Machine-learning estimates for real and hypothetical materials:

We ran ML-r2SCAN meta-GGA on the a-Al2O3–ZrTc interface (remark: a learned potential made the glass; this method failed a lab check) and found that its effective work function is 3.73 eV.
We ran ML-r2SCAN meta-GGA on Y2Cu5NiPtRh (I-4m2) and found that its estimated band gap is 0.00 eV.
We ran ML-r2SCAN meta-GGA on Sc6Si (scandium silicide) (P21) and found that its compression modulus is 64 GPa.
We ran ML-r²SCAN+rVV10 on silver (111) deposited on sodium tantalate (001) (remark: this method failed a lab check) and found that its ideal work of separation (W_sep) is 0.59 J/m².
When Pr4Nb3S2O10 (R32) is calculated with ML-r2SCAN meta-GGA (remark: without LO-TO splitting), the ω_max(Γ) is 740 cm^-1.
When the (110) surface of Rb2NdIO6 (Fm-3m) is calculated with ML-r²SCAN+rVV10, the surface energy per unit area is 1.31 J/m².
When YPuBr5 (yttrium plutonium bromide) (P21/m) is calculated with ML-r²SCAN+rVV10, the E_form is -1.97 eV atom⁻¹.
We ran ML-r2SCAN meta-GGA on KNa7V8N16 (potassium sodium vanadium nitride) (Fd-3m) and found that its elastic shear modulus is 48.4 GPa.